Approximate values from a learned model (not first-principles results):

V₂Co₃Pt₃ (Pmmm, No. 47) by ML-DFT (r2SCAN) → bulk modulus K 204 GPa
SrWIF₅ (Pmn2₁, No. 31) by ML-hybrid DFT (HSE06) (remark: without LO-TO splitting) → highest phonon wavenumber at q = 0 (without LO–TO splitting) 597 cm^-1
Nb dissolved in Mo at 650 K by ML-DFT (r2SCAN) → segregation free energy at grain boundaries (ΔF_seg) -0.1 eV
LaCdAsSe (C2/m, No. 12), (102̄) face by ML-r2SCAN+rVV10 → IP 4.7 eV
interface of InₓGa₁₋ₓP (x = 0.8125) with AlAs₁₋ₓPₓ (x = 0.5) on a (110) AlAs₀.₆₈₇₅P₀.₃₁₂₅ substrate by ML-HSE06 + spin-orbit coupling (remark: this method failed a lab check) → VBO (In₀.₈₁₂₅Ga₀.₁₈₇₅P − AlAs₀.₅P₀.₅) 0.5 eV
interface of β-(AlₓGa₁₋ₓ)₂O₃ (x = 0.25) with β-Al₀.₂₅In₀.₂₅Ga₁.₅O₃ on a (2̄01) β-Al₁.₅In₀.₅O₃ substrate by an ML model of a dielectric-dependent hybrid + spin-orbit coupling (remark: this method failed a lab check) → VBO (β-Al₀.₅Ga₁.₅O₃ − β-Al₀.₂₅In₀.₂₅Ga₁.₅O₃) -0.1 eV
Sc6Si2As3Ir (C2/m) by ML-DFT (r2SCAN) → formation energy per atom -1.2 eV per atom
interface of LaScO₃ with PbSnO₃ on a (001) LaAl₀.₇₅Lu₀.₂₅O₃ substrate by an ML model of a dielectric-dependent hybrid + spin-orbit coupling (remark: this method failed a lab check) → CBO (PbSnO₃ − LaScO₃) -2.5 eV
4H-SiC–a-Ti₀.₉Be₀.₁O₁.₉ interface by ML-r2SCAN with hybrid band edges (remark: a learned potential made the glass; this method failed a lab check) → conduction band discontinuity (Ti₀.₉Be₀.₁O₁.₉ relative to 4H-SiC) -0.4 eV
non-crystalline 34.2Lu₂O₃·65.8HfO₂ by ML-r2SCAN+rVV10 (remark: a learned potential made the glass) → dens. 9.4 g/cm3
Ru(0001)/MgF₂(110) interface by ML-r2SCAN+rVV10 with HSE06 band edges → electron barrier height 3.1 eV
Cu₃Au(111)/CaTiO₃(001) interface by ML-r2SCAN+rVV10 (remark: this method failed a lab check) → interface separation energy 0.9 J/m2
non-crystalline 66.7MgO·21.8Ta₂O₅·6.4Ga₂O₃·5.1TiO₂ by ML-DFT (r2SCAN) (remark: a learned potential made the glass) → energy of formation per atom -2.9 eV per atom
La₅Ge₃ (P6₃/mcm, No. 193) by ML-DFT (r2SCAN) (remark: without LO-TO splitting) → highest phonon wavenumber at q = 0 (without LO–TO splitting) 154 cm^-1
non-crystalline 51SiO₂·49ZrO₂ by ML-DFT (r2SCAN) (remark: a learned potential made the glass) → static k value 10
BaEr₂Zn (P4̄m2, No. 115), (001) face by ML-DFT (r2SCAN) → WF 2.2 eV
YZnRuP₂ (I4̄m2, No. 119) by ML-DFT (r2SCAN) → formation energy per atom -0.9 eV per atom
YPt₃B (Pm3̄m, No. 221), (111) face by ML-r2SCAN+rVV10 → E_surf 1.5 J/m2
Mo12Al3Si (Pmmm) by ML-DFT (r2SCAN) → estimated electronic band gap 0.0 eV
Mg₉GaO₈ (P3̄m1, No. 164) by ML-DFT (r2SCAN) → G-modulus 105 GPa
non-crystalline 66.7SiO₂·21.2La₂O₃·12.1ZnO by ML-r2SCAN with HSE06's shift (remark: a learned potential made the glass; this method failed a lab check) → estimated optical band gap E_g from the Tauc plot 6.3 eV
Hf₃Ta₇N₁₀ (P3, No. 143), (101̄3) face by ML-DFT (r2SCAN) → E_surf 2.4 J/m2
MgMnSO₆ (P3̄1c, No. 163) by ML-r2SCAN+U (remark: without LO-TO splitting) → highest phonon wavenumber at q = 0 (without LO–TO splitting) 891 cm^-1
CaZrO₃(010)/MoO₃(100) interface by ML-r2SCAN+rVV10 with HSE06 band edges → VBO (CaZrO₃ − MoO₃) 2.0 eV
Na2ScInO4 (P-3m1), Na on In's site by ML-r2SCAN with HSE06 band edges (remark: further charges may be stable) → (1+/0) level relative to the valence band maximum 0.6 eV
BeSi₂Sb₂ (R3̄m, No. 166) by ML-r2SCAN+rVV10 → formation energy per atom 0.2 eV per atom
CoTl on amorphous HfO2 by ML-DFT (r2SCAN) (remark: a learned potential made the glass; this method failed a lab check) → effective workfunction Φ_eff 4.0 eV
FeNiB₂ (I4̄m2, No. 119) by ML-r2SCAN, quasi-harmonic to first order → direction-averaged linear expansion coefficient α_L(300 K) computed with the r2SCAN functional 8 ppm/K
Sc₂OF₄ (C2/c, No. 15) by ML-G0W0 with spin-orbit coupling → estimated electronic band gap 8.9 eV
InGa₂Ge₃ (Ama2, No. 40), (010) face by ML-DFT (r2SCAN) → E_surf 0.7 J/m2
Ba₂MgCo₂ (Cmmm, No. 65) by ML-DFT (r2SCAN) → plasma frequency ω_p 2.4 eV
Ge₇B₂O₃F₁₄ (P4/mbm, No. 127), (201) face by ML-DFT (r2SCAN) → IP 6.9 eV